Estimates for ideal, clean interfaces

I4/mmm HfH2(101) on C2/m Zn2V2O7(110) by ML-estimated r²SCAN+rVV10 (remark: this method failed a lab check: work of separation) => work per unit area to separate the interface into two free surfaces 2.02 J m-2
TiTe2(0001) [P-3m1] grown on MgTiO3(0001) [R-3] by ML-estimated r²SCAN+rVV10 (remark: this method failed a lab check: work of separation) => work per unit area to separate the interface into two free surfaces 0.37 J m-2
I41/a SrMoO4(001) on P-4m2 Si3Ge(110) [diamond structure (100)] by ML-estimated r²SCAN+rVV10 => work per unit area to separate the interface into two free surfaces 1.46 J m-2
Na(110) on top of MoN(10−11) (δ-MoN type) by ML-estimated r²SCAN+rVV10 (remark: this method has passed no lab check, and failed one on pairs that react) => reversible work per unit area to separate the interface into two free surfaces 1.43 J m-2
Sn(100) [I4_1/amd] grown on TiH2(112) [I4/mmm] by ML-estimated r²SCAN+rVV10 => work per unit area to separate the interface into two free surfaces 1.44 J m-2
Cu2CdSiTe4(103) [I-42m] grown on MgO2H2(0001) [P-3m1] by ML-estimated r²SCAN+rVV10 => work per unit area to separate the interface into two free surfaces 0.25 J m-2
ErSb(100) [Fm-3m] grown on Ti(10-10) [P6_3/mmc] by ML-estimated r²SCAN+rVV10 => work per unit area to separate the interface into two free surfaces 2.49 J m-2
Ru(10-10) [P6_3/mmc] grown on B6O(10-11) [R-3m] by ML-estimated r²SCAN+rVV10 (remark: this method failed a lab check: work of separation) => work per unit area to separate the interface into two free surfaces 3.94 J m-2
TiAl(101) on Ga2O3(11−20) (corundum structure) by ML-estimated r²SCAN+rVV10 (remark: this method failed a lab check: a work of adhesion's change between two substrates) => reversible work per unit area to separate the interface into two free surfaces 2.62 J m-2
NbIr(101) [P4/mmm] grown on ScNi2(111) [Fd-3m] by ML-estimated r²SCAN+rVV10 => work per unit area to separate the interface into two free surfaces 4.61 J m-2
Ba3V2O8(01-12) [R-3m] grown on BaTiO3(110) [P4mm] by ML-estimated r²SCAN+rVV10 => work per unit area to separate the interface into two free surfaces 1.12 J m-2
LaPt2(110) [Fd-3m] grown on ZnSe(100) [F-43m] by ML-estimated r²SCAN+rVV10 (remark: this method failed a lab check: work of separation) => work per unit area to separate the interface into two free surfaces 1.49 J m-2
TiAl(101) on top of LaGaO3(100) (orthorhombic perovskite type) by ML-estimated r²SCAN+rVV10 (remark: this method failed a lab check: a work of adhesion's change between two substrates) => reversible work per unit area to separate the interface into two free surfaces 2.43 J m-2
TaNi3(001) [Pmmn] grown on MgGeP2(110) [I-42d] by ML-estimated r²SCAN+rVV10 (remark: this method failed a lab check: work of separation) => work per unit area to separate the interface into two free surfaces 2.91 J m-2
IrO2(101) [P4_2/mnm] grown on NbB2(11-20) [P6/mmm] by ML-estimated r²SCAN+rVV10 => work per unit area to separate the interface into two free surfaces 3.57 J m-2
4H SiC(11-20) grown on InTaO4(010) [P2/c] by ML-estimated r²SCAN+rVV10 => work per unit area to separate the interface into two free surfaces 3.24 J m-2
Sc3InN(100) [Pm-3m] grown on SiO2(10-11) [P3_221] by ML-estimated r²SCAN+rVV10 (remark: this method failed a lab check: work of separation) => work per unit area to separate the interface into two free surfaces 2.97 J m-2
Bi(01-12) [R-3m] grown on Na3AgO2(011) [Ibam] by ML-estimated r²SCAN+rVV10 (remark: this method failed a lab check: work of separation) => work per unit area to separate the interface into two free surfaces 0.68 J m-2
Zr(10-10) [P6_3/mmc] grown on Ti2InN(0001) [P6_3/mmc] by ML-estimated r²SCAN+rVV10 => work per unit area to separate the interface into two free surfaces 3.86 J m-2
ZrTe5(010) [Cmcm] grown on Ni2B(101) [I4/mcm] by ML-estimated r²SCAN+rVV10 => work per unit area to separate the interface into two free surfaces 1.14 J m-2
Ta(110) on top of PdCoO2(01−12) (delafossite type) by ML-estimated r²SCAN+rVV10 (remark: this method has passed no lab check, and failed one on pairs that react) => reversible work per unit area to separate the interface into two free surfaces 3.93 J m-2
K2S3(010) [Cmc2_1] grown on BaSnF6(10-10) [R-3] by ML-estimated r²SCAN+rVV10 => work per unit area to separate the interface into two free surfaces 0.56 J m-2
PtSe2(0001) [P-3m1] grown on AlPO4(0001) [P3_121] by ML-estimated r²SCAN+rVV10 (remark: this method failed a lab check: work of separation) => work per unit area to separate the interface into two free surfaces 0.32 J m-2
Pnma TiSi(001) on P21/m Ir4Si5(100) by ML-estimated r²SCAN+rVV10 => work per unit area to separate the interface into two free surfaces 2.93 J m-2